Output of a DFT surrogate (not calculations)

## Sc3Ti (space group Pm-3m), (111) surface plane
an ML model of the study of adsorption in HSE06+D4 (starting from r²SCAN's structures) results
adsorption energy E_ads of H2O calculated using HSE06 with the D4 dispersion correction: -1.2 eV

## SnTi2O6 (space group P2_1/c), (010) surface plane
ML-RPBE results
DFT (RPBE) adsorption energy for C*: 4.0 eV

## Hf3Y2Ba5B2O17 (space group Pnma), (121) surface plane
an ML model of the study of adsorption in HSE06 (starting from r²SCAN's structures) results
E_ads of H2O (HSE06): -1.1 eV

## Bi2La4N (space group I4/mmm), (110) surface plane
an ML model of the study of adsorption in HSE06 (starting from r²SCAN's structures) results
E_ads of OH (HSE06): -2.4 eV

## Sn17Se24 (space group I-4), (001) surface
an ML model of the study of adsorption in HSE06+D4 (starting from r²SCAN's structures) results
S adsorption energy (HSE06+D4): 0.3 eV

## KBaInTe2 (space group R3m), (01-15) surface
an ML model of the study of adsorption in HSE06 (starting from r²SCAN's structures) results
E_ads of CO (HSE06): -0.2 eV

## IrUGe (space group Pnma), (101) surface plane
ML-RPBE results
DFT (RPBE) adsorption energy for H*: -0.4 eV

## RhNb8Ta2 (space group C2/m), (10-1) surface plane
ML-RPBE results
DFT (RPBE) adsorption energy for H*: -0.8 eV

## CHf3N2 (space group P6_3/mmc), (10-12) surface plane
an ML model of the study of adsorption in HSE06 (starting from r²SCAN's structures) results
adsorption energy E_ads of H at the HSE06 level: -1.3 eV

## GaLa2Se (space group Cmcm), (010) surface plane
ML-RPBE results
DFT (RPBE) adsorption energy for H*: -0.2 eV

## Au3AgLa2 (space group Imm2), (130) surface plane
ML-DFT (r2SCAN) results
ΔE_ads(OH) at the r²SCAN level: -1.9 eV

## FePt5Al2 (space group Cmmm), (221) surface
ML-RPBE results
DFT (RPBE) adsorption energy for H*: -0.4 eV

## Pr2Ni21B6 (space group Fm-3m), (111) surface
ML-RPBE results
DFT (RPBE) adsorption energy for H*: -0.6 eV

## Nb6Hf3P8 (space group P-31m), (11-22) surface plane
an ML model of the study of adsorption in HSE06 (starting from r²SCAN's structures) results
adsorption energy E_ads of N at the HSE06 level: -1.2 eV

## AlCo6Si (space group Pm-3), (100) surface plane
an ML model of the study of adsorption in HSE06 (starting from r²SCAN's structures) results
adsorption energy E_ads of F at the HSE06 level: -0.7 eV

## Sc17Zr51Ce8 (space group R-3m), (01-12) surface plane
ML-RPBE results
DFT (RPBE) adsorption energy for S*: -3.7 eV